Task: estimate the ML-r2SCAN meta-GGA result for the AgIr/a-HfO2 interface, with 4.5 interfacial O atoms per nm² (remark: a learned potential made the glass).
Answer: unrelaxed work of separation 2.4 J/m²